Surrogate-model predictions for materials that may not exist

Within ML-r²SCAN, crystalline Ir on amorphous HfSiO4 with 2 O/nm² between them (remark: a learned potential made the glass) is found to have an ideal work of separation with unrelaxed surfaces of 0.93 J/m2.